Estimates, from a fitted model

Columns: ML-estimated average atomic volume [Å³]; ML-estimated formation enthalpy [eV/atom]; ML-estimated temperature of fusion [K]; ML-estimated Debye characteristic temperature [K]; ML-estimated bulk modulus [GPa]
K$_{2}$In$_{6}$Ge$_{3}$Te$_{14}$, 34.8 -0.43 842 145 20
YbB$_{2}$Pt$_{3}$, 13.66 -0.64 1847 276 210
Ce3NbCl3O6, 15.86 -3.4 1825 350 110
Ho$_{6}$SrSb$_{2}$, 29.5 -0.68 1785 205 50
LaGaPt, 21.7 -1.0 1601 196 100
Ta$_{2}$Cr$_{3}$Si$_{4}$, 13.39 -0.46 1966 502 190
Si$_{11}$H$_{8}$BrGaO, 17.54 -0.18 668 318 23
KVO$_{2}$F$_{2}$, 14.86 -2.7 761 309 32